# Values estimated by a neural network (not first-principles results)

Mg2K2Se3(013) surface (space group No. 47), from the bulk band edges by ML-r2SCAN+rVV10 => ionization potential (IP) 4.61 eV
Sc2Ca6O9 (space group No. 162) by ML-DFT (r2SCAN) (remark: without LO-TO splitting) => ω_max(Γ) 589 cm-1
amorphous Se84Mg16 oxide by ML-DFT (r2SCAN) (remark: a learned potential made the glass) => formation energy per atom -1.63 eV atom⁻¹
Co2Si/c-BN(001) Schottky contact by ML-DFT (r2SCAN) => interfacial energy σ 4.23 J/m^2
MnCuF4 (space group P-1), (110) surface, from the bulk band edges by ML-r2SCAN+U => ionization potential (IP) 6.42 eV
RhRu3La4 (space group No. 47) by ML-DFT (r2SCAN) => E_f -0.27 eV atom⁻¹
YCu5(10-10) [P6/mmm]/TiO2(100) [P4_2/mnm] by ML-r2SCAN+rVV10 with HSE06 band edges (remark: this method failed a lab check) => ΦBn 0.43 eV
junction between InAs and GaAs grown on GaP(001) by ML-HSE06 + spin-orbit coupling (remark: this method failed a lab check) => valence-band offset (InAs minus GaAs) 0.37 eV
Zr impurity in Ni at T = 400 K by ML-DFT (r2SCAN) => ΔG_seg (bulk → GB) -1.16 eV
MnTeCl5 (space group No. 2) by ML-PBE0 (remark: without LO-TO splitting) => ω_max(Γ) 325 cm-1
Ag2MgSnS4 (space group I-4), Ba on Ag's site by ML-r2SCAN with HSE06 band edges (remark: further charges may be stable) => (1+/0) thermodynamic transition level above the valence band edge 1.88 eV
In2CrNb2CaO10 (space group No. 4) by ML-DFT (r2SCAN) => conduction-band effective mass 1.90 mₑ
SrMg3C4O12 (space group No. 155), O(i) center by ML-r2SCAN with HSE06 band edges (remark: further charges may be stable) => acceptor ionization energy (0/1−) 2.66 eV
TiN(100) [Fm-3m]/Cu2ZnGeSe4(101) [I-42m] by ML-r2SCAN+rVV10 with HSE06 band edges (remark: this method failed a lab check) => ΦBn 0.19 eV
CaAu5/Si(111) Schottky contact, with interfacial Al by ML-r2SCAN with HSE06 band edges (remark: this method failed a lab check) => ΦBn 0.66 eV
lithium thiogallate (LiGaS2) (space group No. 29) by ML-DFT (r2SCAN) => incompressibility 45.0 GPa
Ni7FeVMg7O16 (space group No. 5) by ML-r2SCAN+U => shear modulus of elasticity 110 GPa
ZrTh2Ca3N6 (space group No. 31) by ML-DFT (r2SCAN) => estimated energy band gap 1.50 eV
VCoO3 (space group No. 2) by ML-r2SCAN+U and HSE06 => static dielectric constant ε0 17.6
MoSr2O5(24-1) surface (space group No. 15) by ML-DFT (r2SCAN) => E_surf 0.61 J/m^2
SrGe2O5 (space group No. 5) by ML-DFT (r2SCAN) => static dielectric constant ε0 13.5
Cu2GeTe3(010) [Imm2]/Li3Sb(111) [Fm-3m] by ML-r2SCAN+rVV10 with HSE06 band edges (remark: this method failed a lab check) => ΦBn 1.16 eV
amorphous Si0.6Al0.31Ti0.09O0.923N0.615 by an ML model of a learned potential => mass per unit volume 2.82 g/cm^3
C12H13N3O4 (space group Cc) by ML-r2SCAN+rVV10 => conduction-band effective mass 9.2 mₑ